ML estimates for materials that may not exist (not calculations):

The (112̄0) facet of O3 S1 Y24 (No. 148) was studied in ML-DFT (r2SCAN), where its vacuum work function equals 3.06 eV.
Within ML-r2SCAN+rVV10 with HSE06 band edges, trigonal lithium hexafluorozirconate (101̄0) on cubic strontium titanate (110) is found to have a VBO (Li₂ZrF₆ − SrTiO₃) of -3.81 eV.
Within ML-DFT (r2SCAN), a-H₄₈Si₂₄B₁₆N₁₂ (2.007 g/cc) (remark: a learned potential made the glass) is found to have a total dielectric constant (electronic + ionic) of 8.2.
The (0001) facet of intermetallic Ba₁₂IrAu₆ (No. 148) was studied in ML-RPBE, where its RPBE-calculated adsorption energy E_ads for CO equals -0.79 eV.
a-Ge₄₀Te₉Se₅₁ (at.%) was studied in ML-DFT (r2SCAN) (remark: a learned potential made the glass), where its total dielectric constant (electronic + ionic) equals 14.2.
Within ML-DFT (r2SCAN), a film of VPt₃ on InAlAs₂(001) is found to have an interfacial energy σ of 0.37 J m⁻².
Li5ZnCu5F20 (Cmmm) was studied in ML-DFT (r2SCAN), where its formation energy equals -2.30 eV per atom.
K2Li2NpSe4 (C2/m) was studied in ML-r2SCAN+rVV10, where its electron effective mass equals 7.6 mₑ.
BeTiO2(TeO3)2·H2O (P212121) was studied in ML-DFT (r2SCAN), where its m_h* equals 5.2 mₑ.
Within ML-r2SCAN+U, La2GeMo5O13 (P-1) is found to have a formation energy of -2.41 eV per atom.
Within ML-DFT (r2SCAN), intermetallic Ba₃Pt₃Zn₈ (No. 71) is found to have an estimated band gap E_g of 0.00 eV.
Al on Ge's site in Na4GeS4 (P-1) was studied in ML-r2SCAN with HSE06 band edges (remark: further charges may be stable), where its E(0/−) - E_VBM equals 1.39 eV.